Surrogate-model predictions

α-Al2O3 (R-3c), vacant O site paired with the Cr interstitial at nearest-neighbour distance by ML-estimated HSE06 -> binding energy of the complex formed via v_O(0) + Cr_i(0) → v_O–Cr_i(0) 1.61 eV
wurtzite ZnO, Sn-on-Zn substitution and interstitial Li on neighbouring sites by ML-predicted HSE06 -> complex binding energy for total charge +1 0.06 eV